The (131) surface of Cu2Si (copper silicide) (No. 65) was studied in ML-RPBE, where its ΔE_S (RPBE) equals -0.91 eV. The (010) surface of Ba2PrAlSe5 (barium praseodymium aluminum selenide) (No. 36) was studied in an ML model of the study of adsorption in HSE06+D4 (starting from r²SCAN+rVV10's structures), where its ΔE_ads of H (HSE06-D4) equals 1.02 eV. As4O3Te3(103) surface (No. 11) was studied in ML-RPBE, where its ΔE_ads(OH) at the RPBE level equals 0.58 eV. The (0001) surface of Co18Ni14PtGa11 (R-3m) was studied in an ML model of the study of adsorption in HSE06+D4 (starting from r²SCAN's structures), where its ΔE_ads of H (HSE06-D4) equals -0.61 eV. The (11-1) surface of Na2ScTiS4 (P2/m) was studied in ML-RPBE, where its ΔE_ads(CO) at the RPBE level equals -0.39 eV. Within ML-RPBE, the (110) surface of SnIr2O6 (P42/mnm) is found to have a ΔE_Cl (RPBE) of -0.51 eV. Within ML-RPBE, the (001) surface of Ba2IrO4 (barium iridium oxide) (No. 139) is found to have a ΔE_ads(OH) at the RPBE level of 0.76 eV. The (010) surface of Co2TaB2 (Cmmm) was studied in ML-RPBE, where its ΔE_H (RPBE) equals -0.48 eV. intermetallic Ir2Ga2Cu(001) surface (No. 139) was studied in ML-BEEF-vdW, on RPBE's structures, where its adsorption energy ΔE_S calculated with the BEEF-vdW functional equals -0.95 eV. Within ML-RPBE, the (0001) surface of Ru3SnGe2 (ruthenium tin germanide) (No. 191) is found to have a ΔE_O (RPBE) of 0.29 eV. Within ML-RPBE, the (103) surface of YCu5B2 (yttrium copper boride) (No. 71) is found to have a ΔE_O (RPBE) of -1.31 eV. Within ML-RPBE, Rh2ON(0001) surface (No. 194) is found to have a ΔE_S (RPBE) of -1.32 eV.